# A fitted model's guesses for known or invented materials (not calculations)

compound  functional  remark  real part of the refractive index at 633 nm
amorphous Al57Fe27Ca8Si8 oxide  ML-r²SCAN with HSE06's shift  a learned potential made the glass; this method failed a lab check  1.775
melt-quenched amorphous (TiO2)0.539(Nb2O5)0.198(GeO2)0.263  ML-r²SCAN with HSE06's shift  a learned potential made the glass; this method failed a lab check  2.159
amorphous Zn34Ga33Zr18Ag15 oxide  ML-r²SCAN with HSE06's shift  a learned potential made the glass; this method failed a lab check  2.033
melt-quenched amorphous (Nb2O5)0.55(HfO2)0.326(PbO)0.124  ML-r²SCAN with HSE06's shift  a learned potential made the glass; this method failed a lab check  2.137
melt-quenched amorphous (GeO2)0.765(SiO2)0.214(La2O3)0.02  ML-r²SCAN with HSE06's shift  a learned potential made the glass; this method failed a lab check  1.622
amorphous Hf80Cu13Ta7 oxide  ML-r²SCAN with HSE06's shift  a learned potential made the glass; this method failed a lab check  2.109
melt-quenched amorphous (Al2O3)0.408(ZrO2)0.296(HfO2)0.296  ML-r²SCAN with HSE06's shift  a learned potential made the glass; this method failed a lab check  1.904
a-Zn59Nb41 (at.%, 2.305 g/cc)  ML-r²SCAN with HSE06's shift  a learned potential made the glass; this method failed a lab check  2.616
melt-quenched amorphous (Ga2O3)0.265(ZnO)0.464(WO3)0.212(In2O3)0.06  ML-r²SCAN with HSE06's shift  a learned potential made the glass; this method failed a lab check  1.957
melt-quenched amorphous Si0.86Al0.14O0.63N0.87  ML-r²SCAN with HSE06's shift  a learned potential made the glass; this method failed a lab check  1.833
amorphous Ag69Zn24Ga7 oxide  ML-r²SCAN with HSE06's shift  a learned potential made the glass; this method failed a lab check  2.319
melt-quenched amorphous (TiO2)0.586(ZrO2)0.314(Al2O3)0.047(SiO2)0.052  ML-r²SCAN with HSE06's shift  a learned potential made the glass; this method failed a lab check  2.241
amorphous Y81Sc19 oxynitride with 58% N  ML-r²SCAN with HSE06's shift  a learned potential made the glass; this method failed a lab check  2.438
melt-quenched amorphous (HfO2)0.71(ZrO2)0.11(SiO2)0.1(BaO)0.08  ML-r²SCAN with HSE06's shift  a learned potential made the glass; this method failed a lab check  2.006
melt-quenched amorphous Si77H23 (2.167 g/cc)  ML-r²SCAN with HSE06's shift  a learned potential made the glass; this method failed a lab check  3.87
melt-quenched amorphous SiO2–ZrO2 (82 mol% SiO2, 18 mol% ZrO2)  ML-r²SCAN with HSE06's shift  a learned potential made the glass; this method failed a lab check  1.565